Machine-learning estimates, not calculations

formula & method & remark & W_sep [J/m^2] \\
\hline
trigonal SiO2(10-10) with a KrF2(101) overlayer & ML-r²SCAN+rVV10 & - & 1.79 \\
RbTmS2(10-14) with a FePt(100) overlayer & ML-r²SCAN+rVV10 & this method failed a lab check: work of separation & 1.62 \\
InGaP2(100) [zincblende (110)] with a ScGe2(021) overlayer & ML-r²SCAN+rVV10 & this method failed a lab check: work of separation & 1.47 \\
Fm-3m Cu(110) on Fd-3m LaRh2(110) & ML-r²SCAN+rVV10 & - & 3.18 \\